# A fitted model's guesses for possibly hypothetical materials (not first-principles results)

formula; functional; remark; conduction offset (film less substrate) [eV]
chalcopyrite AgInTe2(110)/cubic Si(110), lattice match 2; ML-r2SCAN+rVV10 with HSE06 band edges; -; -0.57
cubic BaF2(110)/half-Heusler YNiSb(110); ML-r2SCAN+rVV10 with HSE06 band edges; -; 1.60
cubic Rb2S(111)/cubic Lu2O3(100); ML-r2SCAN+rVV10 with HSE06 band edges; -; -1.24
cubic CdTe(110)/rhombohedral NaTmS2(10-14); ML-r2SCAN+rVV10 with HSE06 band edges; 4f levels left out; -0.90